Calculated results with some random noise added

Crystal  Symmetry  Case  Method  Remark  E_b for Sn_{Hf}⁻² + Sn_{Hf}⁻² → (Sn_{Hf}–Sn_{Hf})⁻⁴ (energy released on pairing) [eV]
monoclinic HfO2  P21/c  Sn on Hf's site next to Sn on Hf's site  approximate HSE  some electrons of Sn_Hf–Sn_Hf(-4) may be the host's own; the host may rearrange around Sn_Hf–Sn_Hf(-4)  0.06